Surrogate-model predictions

Formula & Space group & Case & Method & Remark & Result \\
\hline
monoclinic zirconia & - & interstitial chromium (Cr$_{\mathrm{i}}$) diffusion, +2 charge state & ML-estimated HSE06 hybrid DFT & - & migration barrier 2.58 eV \\
HfSiO4 & I41/amd & Ag on Hf's site next to interstitial K & estimated HSE06 hybrid DFT & - & binding energy (positive if they attract) (Ag_Hf(0) + K_i(+1) → Ag_Hf–K_i(+1)) 0.85 eV \\
indium phosphide (InP) & - & arsenic substitutional on indium adjacent to a niobium substitutional on indium & surrogate HSE06 hybrid DFT & - & binding energy (positive if they attract) (As_In(+2) + Nb_In(+2) → As_In–Nb_In(+4)) -1.01 eV \\
θ-Al2O3 & C2/m & Cd on Al's site next to K on Al's site & ML-HSE06 hybrid DFT & - & binding energy (positive if they attract) (Fermi level at the valence band's top) 0.2 eV \\
2H-molybdenum disulfide & #194 & calcium substitutional on molybdenum adjacent to a tin substitutional on molybdenum & ML-estimated HSE06 hybrid DFT & - & binding energy (positive if they attract) (Ca_Mo(0) + Sn_Mo(0) → Ca_Mo–Sn_Mo(0)) 0.78 eV \\
magnesium oxide (MgO) & - & interstitial magnesium adjacent to nickel at an interstitial site & ML-predicted HSE06 hybrid DFT & - & binding energy (positive if they attract) (between neutral defects) 0.71 eV \\
GaSb & F-43m & Nb migration by the vacancy mechanism, zinc-blende, on Ga's site, paired with a vacancy of Ga, charge -2 & surrogate r2SCAN meta-GGA & - & migration barrier 1.81 eV \\
rhombohedral lithium tantalate & - & interstitial indium (In$_{\mathrm{i}}$) diffusion, +3 charge state & estimated r2SCAN meta-GGA & - & migration barrier 2.11 eV \\
gallium phosphide (GaP) & - & indium substitutional on gallium adjacent to hydrogen at an interstitial site & surrogate HSE06 hybrid DFT & - & binding energy (positive if they attract) (In_Ga(0) + H_i(+1) → In_Ga–H_i(+1)) 0.09 eV \\
zinc-blende ZnS & - & interstitial lutetium (Lu$_{\mathrm{i}}$) diffusion, +1 charge state & ML-predicted r2SCAN meta-GGA & - & migration barrier 1.15 eV \\
monoclinic ordered Hf$_{0.5}$Zr$_{0.5}$O$_2$ & #7 & lanthanum substitutional on zirconium adjacent to a tellurium substitutional on oxygen, ordered alloy phase & ML-estimated HSE06 hybrid DFT & - & binding energy (positive if they attract) (La_Zr(-1) + Te_O(+4) → La_Zr–Te_O(+3)) 1.24 eV \\
rutile germanium dioxide & #136 & aluminum substitutional on germanium adjacent to a phosphorus substitutional on germanium & estimated HSE06 hybrid DFT & - & binding energy (positive if they attract) (Fermi level at the conduction band's bottom) 0.46 eV \\
rhombohedral perovskite lanthanum aluminate & - & chromium at an interstitial site adjacent to sodium at an interstitial site & estimated HSE06 hybrid DFT & shallow levels aren't counted & transition level above valence band (+2/+1) 3.85 eV \\
polar orthorhombic hafnium oxide & - & vacancy-mediated iron diffusion on the hafnium sublattice, -3 charge state & surrogate r2SCAN meta-GGA & - & migration barrier 2.74 eV \\
cubic calcium fluoride (CaF$_2$) & #225 & carbon substitutional on calcium adjacent to a molybdenum substitutional on calcium & ML-estimated HSE06 hybrid DFT & shallow levels aren't counted & transition level above valence band (0/-2) 6.56 eV \\
aluminum nitride (AlN) & - & interstitial chromium (Cr$_{\mathrm{i}}$) diffusion, +1 charge state & surrogate HSE06 hybrid DFT & - & migration barrier 2.12 eV \\
anatase titanium dioxide & #141 & calcium substitutional on titanium adjacent to a sodium substitutional on titanium & surrogate HSE06 hybrid DFT & - & binding energy (positive if they attract) (Ca_Ti(0) + Na_Ti(-1) → Ca_Ti–Na_Ti(-1)) 0.81 eV \\
3C-silicon carbide & - & interstitial arsenic (As$_{\mathrm{i}}$) diffusion, +3 charge state & ML-estimated r2SCAN meta-GGA & - & migration barrier 3.49 eV \\
2H-tungsten diselenide & - & silicon substitutional on tungsten adjacent to hydrogen at an interstitial site & ML-predicted HSE06 hybrid DFT & - & binding energy (positive if they attract) (Si_W(-1) + H_i(+1) → Si_W–H_i(0)) 0.81 eV \\
silicon (Si) & - & manganese at an interstitial site adjacent to manganese at an interstitial site & estimated HSE06 hybrid DFT & shallow levels aren't counted & transition level above valence band (+1/0) 0.87 eV \\
cubic diamond (carbon) & - & substitutional fluorine atom adjacent to iron at an interstitial site & ML-HSE06 hybrid DFT & - & binding energy (positive if they attract) (Fermi level at the valence band's top) -0.12 eV \\
cadmium telluride (CdTe) & - & interstitial germanium (Ge$_{\mathrm{i}}$) diffusion, +4 charge state & ML-HSE06 hybrid DFT & - & migration barrier 1.33 eV \\
cubic yttrium oxide & #206 & silicon substitutional on yttrium adjacent to a zinc substitutional on yttrium & ML-estimated HSE06 hybrid DFT & - & binding energy (positive if they attract) (between neutral defects) 4.7 eV \\
wurtzite beryllium oxide & - & vacancy-mediated iodine diffusion on the oxygen sublattice, +3 charge state & estimated HSE06 hybrid DFT & - & migration barrier 3.77 eV \\